{"compound": "Be4CdPo5", "space_group": "I-4", "method": "ML-r2SCAN+SOC", "Eg (r2SCAN+SOC) [eV]": 1.0}